# Predictions of a model fitted to DFT for known or invented materials

TiNaP<sub>2</sub> (C2/m) by ML-HSE06 -> predicted minimum direct energy gap 1.0 eV
ZnAc<sub>2</sub>O<sub>6</sub> (P-31m) by ML-r2SCAN -> linear pressure coefficient of E<sub>g</sub> 0 meV/GPa
Ti<sub>3</sub>FeNaO<sub>8</sub> (Cm) by ML-r2SCAN+U -> density-of-states mass m<sub>d</sub>* for holes 8 m0
Ga<sub>2</sub>Mg<sub>4</sub>Pd<sub>3</sub> (P-4m2) by ML-r2SCAN -> unscreened intraband plasma energy 5.6 eV
Cs2Se2 (Pbam) by ML-HSE06 -> RI 2.0
junction between In<sub>0.8125</sub>Al<sub>0.1875</sub>As<sub>0.1875</sub>P<sub>0.8125</sub> and AlAsP (P fraction 0.8125) on InP(001) by ML-HSE06 + SOC -> predicted band gap E<sub>g</sub> of the second layer 1.4 eV
Nb<sub>9</sub>Hf (P4/mmm) by ML-r2SCAN -> S-wave velocity V<sub>S</sub> 1.6 km s⁻¹
Ta<sub>3</sub>AsS<sub>3</sub> (P6<sub>3</sub>/m) by ML-r2SCAN -> CIE 1976 lightness 69
Al<sub>2</sub>V (Cmmm) by ML-r2SCAN -> Poisson's ratio ν 0.20
MgCuPt (I4mm) by ML-r2SCAN (remark: probably metallic, and in good metals electrons carry most of the heat) -> κ<sub>min</sub> 0.81 W/(m·K)
Mn3AsPo2 (P63/mmc) by ML-r2SCAN -> magnitude of the spin polarisation P at the Fermi energy 12 %
SrCdCl4 (P21/c) by ML-r2SCAN shifted to the HSE06 gap -> real part of the complex refractive index at 589 nm 1.8
Co<sub>4</sub>FeIr<sub>3</sub>Sb<sub>2</sub> (P6<sub>3</sub>mc) by ML-r2SCAN -> largest local moment 3.3 μB
Ti<sub>6</sub>SeIn<sub>2</sub> (P-62m) by ML-r2SCAN -> smallest principal plasma frequency 1.2 eV
Ga<sub>2</sub>CdS<sub>4</sub> (I-4) by ML-r2SCAN+rVV10 shifted to the HSE06 gap -> photon energy hν at the 1 per micron onset of direct absorption 3.4 eV
Sc3WRu4 (R-3m) by ML-r2SCAN -> wavelength of the dip in R(λ) 415 nm